Calculated results with some random noise added

approximate r2SCAN meta-GGA gives migration of the Sn interstitial in diamond-cubic Ge (charge state 0) (remark: The lowest form's or the saddle's largest moves, in the smaller cell and then in HSE06, add up to over 0.8 Å, so HSE06's value is less sure) a migration barrier in all three dimensions of 0.6 eV.

approximate r2SCAN meta-GGA predicts that Ga migration by the vacancy mechanism in Al2O3 (space group C2/m) (θ-phase, on Al's site, paired with a vacancy of Al, charge -3) has a [0 1 0] migration barrier of 3.05 eV.

approximate HSE06 hybrid DFT gives migration of the B interstitial in polar orthorhombic HfO2 (charge state +3) a [0 0 1] migration barrier of 0.96 eV.

approximate HSE06 hybrid DFT predicts that F migration by the vacancy mechanism in ZrO2 (space group P42/nmc) (tetragonal, on O's site, paired with a vacancy of O, charge +3) (remark: The guest and the vacancy have formal charges of one sign, so they may repel, and be kept together only by the definition) has an E_m in the (0 0 1) plane of 0.65 eV.

approximate HSE06 hybrid DFT predicts that migration of the Br interstitial in ordered zinc-blende SiGe (charge state -1) has a migration barrier in all three dimensions of 1.72 eV.

approximate HSE06 hybrid DFT predicts that N migration by the interstitial mechanism in ZnTe (space group F-43m) (zinc-blende, charge -1) (remark: The final single points moved r2SCAN's barrier by +0.13 eV, so it depends on the k-points, or on which electronic state a run finds) has a migration barrier in all three dimensions of 0.72 eV.

approximate r2SCAN meta-GGA predicts that vacancy-mediated Ga diffusion on the Ta sublattice in rock-salt TaC (remark: The lowest form has the vacancy as far from the guest as the definition allows, so they may repel, and be kept together only by the definition) has a migration barrier in all three dimensions of 4.45 eV.

approximate r2SCAN meta-GGA gives Au migration by the interstitial mechanism in MoS2 (space group P63/mmc) (bulk 2H, charge +1) (remark: r2SCAN's barrier changed by -0.11 eV from the smaller supercell to the larger, so it may not be converged in the cell's size) an E_m in the (0 0 1) plane of 0.14 eV.

approximate r2SCAN meta-GGA predicts that migration of the Hf interstitial in diamond-cubic Si (charge state +1, unpaired electrons: 3) (remark: If the spin changes on the way, to 1 unpaired electrons, the barrier in r2SCAN could be as low as 2.18 eV; If the spin changes on the way, to 1 unpaired electrons, the barrier in HSE06 could be as low as 2.21 eV) has a migration barrier in all three dimensions of 2.89 eV.

approximate r2SCAN meta-GGA gives migration of the Ti interstitial in zinc-blende InP (charge state +4) a migration barrier in all three dimensions of 2.67 eV.

approximate HSE06 hybrid DFT gives Ta migration by the interstitial mechanism in Ga2O3 (space group C2/m) (β-phase, charge +3) (remark: In r2SCAN a form with the displaced host atom further from the guest, or the host further rearranged, lies up to 0.5 eV below the lowest compact form) a [0 0 1] migration barrier of 0.92 eV.

approximate r2SCAN meta-GGA gives K migration by the interstitial mechanism in BN (space group P63/mmc) (hexagonal, charge +1) an E_m in the (0 0 1) plane of 0.1 eV.

approximate r2SCAN meta-GGA gives migration of the Hf interstitial in wurtzite GaN (charge state +2) (remark: In r2SCAN a form with the displaced host atom further from the guest, or the host further rearranged, lies up to 0.1 eV below the lowest compact form) an E_m in the (0 0 1) plane of 1.85 eV.

approximate r2SCAN meta-GGA predicts that vacancy-mediated W diffusion on the Co sublattice in fluorite-type CoSi2 has a migration barrier in all three dimensions of 2.78 eV.

approximate HSE06 hybrid DFT gives migration of the C interstitial in bixbyite Sc2O3 (charge state +4) a migration barrier in all three dimensions of 2.53 eV.

approximate HSE06 hybrid DFT gives migration of the Au interstitial in rutile TiO2 (charge state +3) (remark: The test that the top is a first-order saddle didn't settle) a [0 0 1] migration barrier of 0.71 eV.

approximate HSE06 hybrid DFT predicts that migration of the B interstitial in β-Si3N4 (charge state +1) has a [0 0 1] migration barrier of 1.35 eV.

approximate HSE06 hybrid DFT predicts that migration of the Ti interstitial in zinc-blende GaAs (charge state +1, unpaired electrons: 3) has a migration barrier in all three dimensions of 1.49 eV.

approximate HSE06 hybrid DFT gives migration of the Au interstitial in zinc-blende GaP (charge state -1) a migration barrier in all three dimensions of 1.12 eV.

approximate r2SCAN meta-GGA gives migration of the Al interstitial in ordered crystalline InGaZnO4 (charge state +3) (remark: r2SCAN's barrier changed by +0.46 eV from the smaller supercell to the larger, so it may not be converged in the cell's size; In r2SCAN a form with the displaced host atom further from the guest, or the host further rearranged, lies up to 0.2 eV below the lowest compact form) a [0 1 0] migration barrier of 1.54 eV.

approximate r2SCAN meta-GGA gives Pt migration by the interstitial mechanism in GaSb (space group F-43m) (zinc-blende, charge 0) a migration barrier in all three dimensions of 0.77 eV.

approximate r2SCAN meta-GGA gives migration of the Co interstitial in cuprite Cu2O (charge state +1, unpaired electrons: 2) (remark: The search reached its limit of time before it had tried every likely hop, so a lower path is likelier than usual) a migration barrier in all three dimensions of 0.87 eV.

approximate r2SCAN meta-GGA gives migration of the Ti interstitial in zinc-blende BAs (charge state 0, unpaired electrons: 2) a migration barrier in all three dimensions of 2.96 eV.

approximate HSE06 hybrid DFT gives migration of the Be interstitial in bixbyite In2O3 (charge state +2) a migration barrier in all three dimensions of 1.88 eV.